Approximate values: calculated results with some random noise added.

The approximate HSE number for the E(dopant in In0.5Al0.5As) − E(dopant in In0.5Ga0.5As) of substitutional Fe on the Al, Ga or In site at the In0.5Al0.5As/In0.5Ga0.5As(001) heterointerface (at a coverage of 1.44 × 10¹⁴ atoms cm⁻²) is about 0.0 eV.
Question: For AgW on an a-ZrO2 substrate (remark: a learned potential made the glass), what is the work of separation with slabs frozen at the interface geometry in approximate r²SCAN? Answer: 1.23 J/m^2.
At the approximate r²SCAN level, the E(+1/0) - E_VBM for La on Ca's site next to interstitial F in CaF2 (Fm-3m) is -0.04 eV.
Evaluating the VBO (InSe relative to MgPSe3) for MgPSe3 on InSe (remark: this method failed a lab check: barrier for holes) with approximate r2SCAN+rVV10 with HSE06 band edges gives about 0.24 eV.
Within approximate r2SCAN+rVV10, the work of separation per unit area for the hexagonal Ti2AlC(0001)/cubic AlSb(110) interface (remark: this method failed a lab check: work of separation) comes to 2.35 J/m^2.
For the VBO (PtSTe relative to MoSeTe) for MoSeTe on PtSTe (remark: this method failed a lab check: barrier for holes), the approximate r2SCAN+rVV10 with HSE06 band edges value is 0.29 eV.
